In place of calculations or measurements, all entries below give a machine-learned model's estimate of what the named method would yield. Some random noise has been added.

When an overlayer of Rh (111) on LiNbO₃ (112̄0) (lithium niobate structure) with a sheet density of 1.2e15 Cl atoms per cm² at the buried interface (remark: not checked against measurements) is treated with ML-r2SCAN, the relaxed work of separation is 0.2 J m⁻².
ML-r2SCAN puts the relaxed adhesion energy (work per area to split the interface, minimized over which surface keeps the impurity) for a film of Pt (001) on RuO₂ (101) (rutile structure) with F at a coverage of 0.60 ML at the interface (remark: not checked against measurements) at about 1.20 J m⁻².
The ML-r2SCAN+rVV10 functional places the relaxed separation work (lower of the values for leaving the impurity on the film or on the substrate) for Bi (0001) on Ta-terminated Ta₂AlC (0001) (211 MAX structure) with Cr at an areal density of 9.8 nm^-2 where the two meet (remark: this method has passed no lab check, and failed one on pairs that react) at 2.5 J m⁻².
We consider the NiAl (110)/MgF₂ (110) (rutile structure) junction incorporating 7.6 atoms/nm² of Zr (remark: not checked against measurements), for which the ML-r2SCAN film-substrate work of separation (including relaxation, with the impurity remaining on the surface where it is more stable) is about 0.9 J m⁻².
[ML-r2SCAN] The relaxed work of separation (impurity left on the energetically preferred surface) for the Ir (111)/KCl (001) (rock salt structure) junction incorporating O at a coverage of 0.80 ML (remark: not checked against measurements) is 0.12 J m⁻².
The ML-r2SCAN data give the relaxed work of adhesion for Ta (110) bonded to Ti-terminated Ti₅Si₃ (0001) (Mn5Si3 structure) with 8.4 atoms/nm² of N in between (remark: not checked against measurements) as about 2.8 J m⁻².
For the interfacial work of separation (both surfaces relaxed, impurity retained by the one that binds it more strongly) for the Nb (110)-on-LiTaO₃ (101̄0) (lithium niobate structure) interface carrying S at an areal density of 9.9 nm^-2 (remark: this method failed a lab check: a work of adhesion's change between two substrates), the ML-r2SCAN+rVV10 value is 0.5 J m⁻².
Result for Cu (001) bonded to Sr-terminated SrMoO₃ (001) (cubic perovskite structure) with B at 0.15 monolayer coverage in between (remark: not checked against measurements), ML-r2SCAN level, work of separation after relaxation: about 1.7 J m⁻².
For reference, the ML-r2SCAN+rVV10 relaxed work of separation for B-terminated Ta₂B (001) (CuAl2 structure) covered first with 6.7e14 F atoms per square centimetre and then with K (110) (remark: this method has passed no lab check, and failed one on pairs that react) is 0.2 J m⁻².
The relaxed separation work that ML-r2SCAN+rVV10 assigns to the Cu (111)/MoSi-terminated Mo₃Si (001) (A15 structure) stack with Ti at an areal density of 11.6 nm^-2 between the layers (remark: this method has passed no lab check, and failed one on pairs that react) is 3.49 J m⁻².
Note that the ML-r2SCAN relaxed work of separation (impurity left on the energetically preferred surface) for the Tl (0001)/OsB₂ (110) (ruthenium diboride structure) junction incorporating C at a coverage of 0.33 ML (remark: not checked against measurements) is 1.2 J m⁻².
